Approximate values from a learned model for materials that may not exist.

| Crystal | Method | Remark | ΔE_c (barrier for electrons) [eV] |
|---|---|---|---|
| ML MoS₂/Ti₀.₉Nb₀.₁O₁.₂₅N₀.₅₃ interface | ML-r²SCAN with hybrid band edges | a learned potential made the glass; this method failed a lab check | 0.29 |
| amorphous Ga0.6Pb0.4O1.7 on 4H-SiC | ML-r²SCAN with hybrid band edges | a learned potential made the glass; this method failed a lab check | -0.58 |